Machine-learning estimates, not calculations

polar orthorhombic hafnia in Pca2_1, complex of hafnium-site magnesium and a vanadium interstitial
functional: ML-estimated hybrid DFT (HSE06)
remark: shallow levels aren't counted
(-3/-4) defect level above the top of the valence band: 5.85 eV

β-gallium(III) oxide, nitrogen-beryllium pair (N_O–Be_i)
functional: estimated hybrid DFT (HSE06)
binding energy for (N_O-Be_i)[+1] from N_O[-1] + Be_i[+2] (positive = bound): 1.63 eV

alpha-aluminum oxide, sodium-oxygen pair (Na_Al–O_i)
functional: ML-hybrid DFT (HSE06)
binding energy for (Na_Al-O_i)[0] from Na_Al[-1] + O_i[+1] (positive = bound): 2.01 eV

zinc-blende InP in F-43m, Hf on In's site next to interstitial H
functional: surrogate hybrid DFT (HSE06)
remark: shallow levels aren't counted
(+2/0) defect level above the top of the valence band: 0.81 eV

baddeleyite (zirconium dioxide), niobium-titanium pair (Nb_Zr–Ti_Zr)
functional: ML-hybrid DFT (HSE06)
remark: shallow levels aren't counted
(-1/-2) defect level above the top of the valence band: 4.66 eV

hexagonal boron nitride, barium-chlorine pair (Ba_B–Cl_N)
functional: surrogate hybrid DFT (HSE06)
binding energy for (Ba_B-Cl_N)[+3] from Ba_B[+1] + Cl_N[+2] (positive = bound): 0.71 eV

zinc-blende Si0.5Ge0.5 in F-43m, phosphorus-zinc pair (P_Si–Zn_Ge), ordered arrangement of the alloy atoms
functional: estimated hybrid DFT (HSE06)
binding energy for (P_Si-Zn_Ge)[-1] from P_Si[+1] + Zn_Ge[-2] (positive = bound): 1.04 eV

zinc-blende gallium arsenide in F-43m, palladium hopping between interstitial positions, 2+ charge state
functional: ML-hybrid DFT (HSE06)
migration barrier: 0.64 eV

4H-silicon carbide in P6_3mc, phosphorus-zinc pair (P_Si–Zn_Si)
functional: ML-predicted hybrid DFT (HSE06)
remark: shallow levels aren't counted
(0/-1) defect level above the top of the valence band: 0.68 eV

diamond (carbon), cobalt-germanium pair (Co_C–Ge_C)
functional: surrogate hybrid DFT (HSE06)
remark: shallow levels aren't counted
(0/-1) defect level above the top of the valence band: 3.59 eV

3C-gallium phosphide, tungsten-oxygen pair (W_Ga–O_i)
functional: estimated hybrid DFT (HSE06)
binding energy for neutral pair from neutral constituents (positive = bound): 0.3 eV

bulk 2H-tungsten diselenide in P6_3/mmc, bromine hopping between interstitial positions, 1- charge state
functional: estimated DFT (r2SCAN)
migration barrier: 1.24 eV

wurtzite gallium nitride, phosphorus-hydrogen pair (P_Ga–H_i)
functional: ML-predicted hybrid DFT (HSE06)
binding energy for neutral pair from neutral constituents (positive = bound): 2.23 eV

wurtzite aluminum nitride, scandium-tungsten pair (Sc_Al–W_Al)
functional: ML-predicted hybrid DFT (HSE06)
binding energy for Fermi level at the valence band maximum (positive = bound): -0.04 eV

rock-salt magnesium oxide in Fm-3m, nitrogen hopping between interstitial positions, 3+ charge state
functional: ML-DFT (r2SCAN)
migration barrier: 1.42 eV

GeO2 in P42/mnm, Ga migration by the vacancy mechanism, rutile, on O's site, paired with a vacancy of O, charge -1
functional: estimated DFT (r2SCAN)
migration barrier: 3.24 eV